Surrogate-model predictions

Calculations on a defect pair of a substitutional Sn impurity at the Si site and a substitutional Sn impurity at the Si site in low quartz (SiO₂) with ML-predicted HSE06 (remark: shallow levels aren't counted) yield a (0/−) acceptor level above the valence band of 5.94 eV. With ML-predicted HSE06, we obtain for a defect pair of a substitutional Mg impurity at the Al site and a substitutional Na impurity at the Al site in alpha-Al₂O₃ (space group R3̄c, no. 167) (remark: shallow levels aren't counted) a (−/2−) double acceptor level above the valence band of 1.75 eV. Calculations on a defect pair of a substitutional Hf impurity at the Al site and Cl in an interstitial position in wurtzite AlN with ML-estimated HSE06 (remark: shallow levels aren't counted) yield a (2+/+) double donor level above the valence band of 2.33 eV. Calculations on a defect pair of a C-on-Si antisite defect and Na in an interstitial position in 4H-SiC with ML-predicted HSE06 (remark: shallow levels aren't counted) yield a (+/−) transition level above the valence band of 2.97 eV. Calculations on Mo on Hf's site next to Y on Hf's site in HfO2 (space group Pca21) with ML-HSE06 (remark: shallow levels aren't counted) yield a (2−/3−) triple acceptor level above the valence band of 5.32 eV.